Machine-learning estimates for known or invented materials (not calculations):

crystalline Tc electrode on a-HfSiO$_{4}$, with 2 interfacial O atoms per nm² by ML-r2SCAN (remark: a learned potential made the glass; this method failed a lab check) → effective gate work function φ$_{m}$,eff 4.7 eV
Mn$_{3}$Ba electrode on a-HfO$_{2}$, with 2 interfacial O atoms per nm² by ML-r2SCAN (remark: a learned potential made the glass; this method failed a lab check) → effective gate work function φ$_{m}$,eff 3.4 eV
largely disordered Al$_{3}$Ir electrode on a-HfO$_{2}$ by ML-r2SCAN (remark: a learned potential made the glass; this method failed a lab check) → effective gate work function φ$_{m}$,eff 3.5 eV
Zr$_{3}$Pd electrode on a-SiO$_{2}$ by ML-r2SCAN (remark: a learned potential made the glass; this method failed a lab check) → effective gate work function φ$_{m}$,eff 3.7 eV
crystalline Nb$_{3}$HfC$_{4}$ electrode on a-HfO$_{2}$ by ML-r2SCAN (remark: a learned potential made the glass; this method failed a lab check) → effective gate work function φ$_{m}$,eff 4.1 eV
Fe$_{3}$Zn electrode on a-ZrO$_{2}$, with 2 interfacial O atoms per nm² by ML-r2SCAN (remark: a learned potential made the glass; this method failed a lab check) → effective gate work function φ$_{m}$,eff 4.3 eV
CoZn electrode on a-HfO$_{2}$ by ML-r2SCAN (remark: a learned potential made the glass; this method failed a lab check) → effective gate work function φ$_{m}$,eff 3.8 eV
largely disordered BaZr electrode on a-ZrO$_{2}$, with 7 interfacial O atoms per nm² by ML-r2SCAN (remark: a learned potential made the glass; this method failed a lab check) → effective gate work function φ$_{m}$,eff 3.4 eV
Be$_{3}$Ti electrode on a-Al$_{2}$O$_{3}$, with 2 interfacial O atoms per nm² by ML-r2SCAN (remark: a learned potential made the glass; this method failed a lab check) → effective gate work function φ$_{m}$,eff 3.8 eV
Ta$_{3}$Be electrode on a-SiO$_{2}$ by ML-r2SCAN (remark: a learned potential made the glass; this method failed a lab check) → effective gate work function φ$_{m}$,eff 4.0 eV
Nb$_{3}$Ir electrode on a-SiO$_{2}$ by ML-r2SCAN (remark: a learned potential made the glass; this method failed a lab check) → effective gate work function φ$_{m}$,eff 4.0 eV
Mn$_{3}$Sr electrode on a-SiO$_{2}$ by ML-r2SCAN (remark: a learned potential made the glass; this method failed a lab check) → effective gate work function φ$_{m}$,eff 2.9 eV